Learned estimates of DFT results for known or invented materials:

Formula  Space group  Theory  Remark  Result
LiCd2GaSe4  Pmn21  ML-r2SCAN meta-GGA  -  electronic dielectric permittivity εel (r2SCAN meta-GGA) 5.7
TiTe2/monolayer HfS2 junction  -  ML-r²SCAN+rVV10 with HSE06 band edges  this method failed a lab check  barrier height ΦBn 0.3 eV
AlGaN (18.75% Al)–In0.3125Al0.1875Ga0.5N heterointerface, coherently strained to (0001)-oriented In0.0625Al0.9375N  -  ML-HSE06 + spin-orbit coupling  this method failed a lab check  ΔEc (second layer relative to the first layer) -0.9 eV
interface between Cd3Hf and amorphous Al2O3  -  ML-r2SCAN meta-GGA  a learned potential made the glass  rigid work of separation 0.9 J m-2
Ba0.5Pb0.5Hf0.25Ti0.75O3–SrTiO3 heterointerface, coherently strained to (001)-oriented KNbO3  -  an ML model of a dielectric-dependent hybrid + spin-orbit coupling  this method failed a lab check  ΔEc (second layer relative to the first layer) 0.2 eV
melt-quenched amorphous InGeZrOx (In:Ge:Zr = 63:26:11)  -  ML-r²SCAN+rVV10  a learned potential made the glass  Young's modulus E 102 GPa
two-layer TaSe2I2  -  ML-r²SCAN+rVV10  this method failed a lab check  separation work 0.23 J m-2
melt-quenched amorphous SrSnZrOx (Sr:Sn:Zr = 51:40:9)  -  ML-r²SCAN+rVV10  a learned potential made the glass  energy of formation -2.6 eV per atom